Estimates for ideal, clean interfaces

| formula | theory | remark | work of separation [J/m²] |
|---|---|---|---|
| Au(110) (Fm-3m)/BaCu2S2(100) (Pnma) stack | ML-r2SCAN+rVV10 | this method failed a lab check: work of separation | 1.78 |
| ScS(100) (Fm-3m)/Ca2Ta2O7(100) (Fd-3m) stack | ML-r2SCAN+rVV10 | this method failed a lab check: work of separation | 0.68 |
| In(001) (I4/mmm)/LaSn3(100) (Pm-3m) stack | ML-r2SCAN+rVV10 | - | 1.43 |
| K(110) (Im-3m)/Pd2B(101) (Pnnm) stack | ML-r2SCAN+rVV10 | - | 1.42 |
| Cmcm HfGe2(021) on F-43m CdS(110) | ML-r2SCAN+rVV10 | this method failed a lab check: work of separation | 0.65 |
| Ni(111) on Sn-ended Ti2SnC(0001) (211 MAX structure) | ML-r2SCAN+rVV10 | this method has passed no lab check, and failed one on pairs that react | 3.44 |
| K2Se(110) (Fm-3m)/Ca3PN(110) (Pm-3m) stack | ML-r2SCAN+rVV10 | - | 0.55 |
| BaSnO3(110) (Pm-3m)/As2S3(010) (P21/c) stack | ML-r2SCAN+rVV10 | - | 0.7 |
| Ni3S2(01-12) (R32)/Pt(100) (Fm-3m) stack | ML-r2SCAN+rVV10 | - | 3.54 |
| Pm-3m LaCd(100) on I-42d CuInS2(101) | ML-r2SCAN+rVV10 | this method failed a lab check: work of separation | 2.47 |
| Si2N2O(110) (Cmc21)/B(01-12) (R-3m) stack | ML-r2SCAN+rVV10 | - | 3.56 |
| Ni3C(11-23) (R-3c)/MgBr2(0001) (P-3m1) stack | ML-r2SCAN+rVV10 | this method failed a lab check: work of separation | 0.37 |
| NbGe2(10-10) (P6222)/Ta4AlC3(0001) (P63/mmc) stack | ML-r2SCAN+rVV10 | - | 3.8 |
| Nb3Au(111) (Pm-3n)/CaCrO4(100) (I41/amd) stack | ML-r2SCAN+rVV10 | this method failed a lab check: work of separation | 2.93 |
| Cmcm Sr3Sn2O7(100) on F-43m VFeSb(100) | ML-r2SCAN+rVV10 | - | 1.62 |
| CaSnO3(01-12) (R-3)/Nb2Se9(001) (P-1) stack | ML-r2SCAN+rVV10 | - | 0.98 |